Q: What does ML-r²SCAN+rVV10 give for a dilute Nb solute in As (R-3m)?
A: The heat of solution from its element is 0.79 eV.

Task: estimate the ML-r²SCAN+rVV10 result for the (100) surface of Zr3Si2S (Pmmn).
Answer: surface energy 1.49 J/m²

Q: What does ML-r²SCAN+rVV10 with HSE06 band edges give for 1L-WSSe (S side down) contacted by RhTe2 (remark: this method failed a lab check)?
A: The electron barrier is 0.88 eV.

Q: What does ML-HSE06+SOC give for InAs1−xPx (x = 0.0625)/GaSb, (001) orientation, at the in-plane lattice constant of GaSb (remark: this method failed a lab check)?
A: The electron barrier from the first layer into the second is 0.85 eV.

Task: estimate the ML-r²SCAN result for K2MgWO2(PO4)2 (P41212).
Answer: mean electron effective mass 12.0 electron masses

Q: What does ML-r²SCAN with HSE06 band edges give for a Si-site vacancy in Sr3CaSi2 (Ibam) (in the growth that favours it most) (remark: further charges may be stable)?
A: The formation energy with Fermi level in mid gap is 0.51 eV.

Task: estimate the ML-HSE06 result for CsNa2LiBr4 (Cmcm).
Answer: predicted band gap 5.55 eV

Q: What does ML-r²SCAN give for crystalline W3Ir deposited on Al2O3 (remark: a learned potential made the glass; this method failed a lab check)?
A: The effective work function is 4.62 eV.

Q: What does ML-r²SCAN+rVV10 give for NaTa3O8 (Pmn21)?
A: The predicted band gap is 3.33 eV.

Q: What does ML-r²SCAN give for the (11-22) surface of CsAg2 (P6/mmm)?
A: The work function is 2.37 eV.

Q: What does ML-r²SCAN give for Re3Ti on amorphous SiO2 (remark: a learned potential made the glass)?
A: The unrelaxed work of separation is 2.28 J/m².

Q: What does ML-r²SCAN give for BaZnTi2N4 (R3) (remark: without LO-TO splitting)?
A: The highest zone-center phonon frequency is 813 cm⁻¹.

Q: What does ML-HSE06 give for Pr2Os2O5S2 (I4/mmm)?
A: The electronic permittivity is 7.50.

Q: What does ML-r²SCAN+rVV10 give for Sc6MgTe5 (C2/m)?
A: The plasma frequency is 2.55 eV.

Task: estimate the ML-r²SCAN, quasi-harmonic to first order result for Mg3NiSn4As (P4/mmm).
Answer: mean linear thermal expansion at 300 K by r2SCAN 19.8 10⁻⁶/K

Q: What does ML-r²SCAN+rVV10 give for PdAlCr4S8 (I-4m2)?
A: The mean lattice thermal conductivity with one isotope of each element at 300 K by the Boltzmann equation in r2SCAN is 9.8 W/(m K).